Estimates, from a fitted model

Columns: ML-estimated Debye temperature [K]; ML-estimated volume per atom [Å³]; ML-estimated volume modulus [GPa]; ML-estimated shear modulus μ [GPa]
LaSmV₂O₈ 380 14.25 110 42
GePd₂S [#225] 220 16.17 113 31
BaTl₃ 130 31.5 30.2 14
Co₂InS₂ 300 16.11 75 40
SrCr(PO₄)₂ [#12] 470 12.25 75 43
Ti4Cr2O 460 13.63 178 80
Hf₀.₇₅Zr₀.₂₅SnIr 250 18.81 168 71
YIr₂B₂C [#139] 340 12.44 240 72
AlSiTe3 190 29.3 32.1 16
GeSbSe3 200 26.7 35.5 16
V₂.₆Nb₀.₄Ir 440 14.07 245 120
Nb₀.₈₇Hf₀.₁₃ 240 18.52 158 33
LuB₂Ir₃ 380 13.01 277 130
CCeOs₁.₈₆Si₁.₁₄ 310 15.56 189 90
MgGe 350 20.3 54 31
SnPbAu 140 24.7 69 18